Machine-learning estimates, not calculations

[ML-estimated r²SCAN] 3C-silicon carbide, phosphorus interstitial migration, 1- charge state: migration barrier = 1.54 eV
[ML-estimated HSE] monoclinic HfO2 [P21/c], Al on Hf's site next to interstitial O: binding energy (positive if they attract) (Al_Hf(-1) + O_i(+1) → Al_Hf–O_i(0)) = 1.2 eV
[ML-predicted HSE] wurtzite GaN [P63mc], Ge on Ga's site next to Sr on Ga's site (remark: shallow levels aren't counted): transition level above valence band (+1/0) = 0.36 eV
[ML-predicted HSE] quartz (silica) [P3221], complex formed by a substitutional aluminum impurity at the silicon site and a substitutional sodium impurity at the silicon site: binding energy (positive if they attract) (Al_Si(-1) + Na_Si(0) → Al_Si–Na_Si(-1)) = 1.19 eV